1. PdSrPS4 (I-4, #82): ML-r2SCAN+rVV10 and r2SCAN max. energy harvesting FoM 3.7 GPa
2. TaNi2NdN4 (Pmn21, #31): ML-r2SCAN meta-GGA max. energy harvesting FoM 6.4 GPa
3. Dy4YLa3O12 (Pm, #6): ML-r2SCAN meta-GGA max. energy harvesting FoM 0.3 GPa
4. In4MgP4Se (R3m, #160): ML-r2SCAN+rVV10 and r2SCAN max. energy harvesting FoM 0.1 GPa